Estimates, from a fitted model

compound | ML-estimated band-gap energy [electron volts]
BaCu$_{2}$Sn$_{0.4}$Ge$_{0.6}$Se$_{4}$ [P3$_{1}$] = 1.73
Na1 P1 S4 Si1 = 3.19
C2 I4 O3 Ti2 = 1.41
AlVH$_{7}$C$_{2}$NSe$_{5}$ [P2$_{1}$/c] = 1.61
PbTe$_{0.57}$Al$_{0.03}$Se$_{0.35}$S$_{0.05}$ [Fm$\bar{3}$m] = 0.37
Ba3Si2TiO9 = 4.17
Mo1 O22 Rb2 Sn9 Te3 = 2.87
Rb2Sn(PO3)2 [P-3] = 4.19
La$_{1.96}$Y$_{0.04}$O$_{3}$ = 5.46
NaYS2O8 = 7.44
Sc3Fe2Cu3Te3S7 = 0.61
Ce1 Cu1 S3 Sr1 = 1.89
Fe2 La1 N3 O12 = 2.69
Ni(BrO$_{3}$)$_{2}$ (nickel(II) bromate) = 3.88
Ba2 In1 Se5 Yb1 = 1.96
Al1 Ba1 O3 Rb1 = 5.43
K1 O7 Se2 Ta1 = 4.52
Y$_{0.22}$Ga$_{0.78}$N = 3.17
CeBe$_{2.85}$Zn$_{0.15}$P$_{3}$ = 0.56
Fe1 Hg2 Rb2 Te7 Y2 = 1.02
Sn$_{0.64}$Al$_{0.36}$O$_{2}$ = 4.29
Ba1 K1 S3 Yb1 = 2.74
Ga5 Sb3 Sn1 Te1 = 0.59
Ba1 Ce1 Li1 S3 = 2.39
Na$_{1.25}$Li$_{3.75}$Br$_{2}$N = 2.82
Cu1 O1 Sc1 Se1 = 2.07
ReAs$_{0.95}$Bi$_{0.05}$S = 1.16
Ag$_{3}$SBr$_{0.71}$I$_{0.29}$ [Pm$\bar{3}$m] = 1.03
BaIn2SiSe6 = 2.36
Eu$_{0.1}$Lu$_{1.9}$O$_{3}$ = 5.37
Ga$_{1.98}$Cu$_{0.02}$S$_{2.95}$ = 2.88
Cd2 Eu1 P3 Tb1 = 0.95